ML-r2SCAN, quasi-harmonic to first order gives Sc2Ni2Sr (Immm) a mean linear thermal expansion at 300 K by r2SCAN of 13.7 10⁻⁶/K.
ML-r2SCAN+rVV10 predicts that ordered Al0.25In0.375Ga0.375Sb (P4/mmm) has a mean linear thermal expansion at 300 K of 6.1 ppm/K.
ML-DFT-r2SCAN gives LiNiO2 (I-4m2) a mean linear thermal expansion at 300 K of 13.9 ppm/K.
ML-r2SCAN, quasi-harmonic to first order predicts that LaFeNiP2 (Imm2) has a mean linear thermal expansion at 300 K by r2SCAN of 11.3 10⁻⁶/K.
ML-r2SCAN, quasi-harmonic to first order predicts that ZnErGaS4 (I-4) has a mean linear thermal expansion at 300 K by r2SCAN of 7.8 10⁻⁶/K.
ML-r2SCAN+rVV10, quasi-harmonic to first order predicts that ZnIn2SnN4 (I-4) has a mean linear thermal expansion at 300 K by r2SCAN of 4.0 10⁻⁶/K.
ML-r2SCAN, quasi-harmonic to first order predicts that Zn4CoSi2Ni2 (I4/mmm) has a mean linear thermal expansion at 300 K by r2SCAN of 14.5 10⁻⁶/K.
ML-r2SCAN, quasi-harmonic to first order predicts that Ge8Bi7Te21CS3 (P-31m) has a mean linear thermal expansion at 300 K by r2SCAN of 14.9 10⁻⁶/K.
ML-DFT-r2SCAN gives ZrAl8C7 (R-3m) a mean linear thermal expansion at 300 K of 5.8 ppm/K.
ML-DFT-r2SCAN gives Zn2HgO4 (I41/a) a mean linear thermal expansion at 300 K of 8.8 ppm/K.
ML-r2SCAN, quasi-harmonic to first order predicts that Ca2RuH6 (Fm-3m) has a mean linear thermal expansion at 300 K by r2SCAN of 16.9 10⁻⁶/K.
ML-r2SCAN, quasi-harmonic to first order gives Mn2Se (P63/mmc) a mean linear thermal expansion at 300 K by r2SCAN of 19.7 10⁻⁶/K.